Q: What does ML-r2SCAN+rVV10 with HSE06 band edges give for Cu(001) deposited on pseudobrookite-type Ta₃N₅(110)?
A: The electron barrier is 0.36 eV.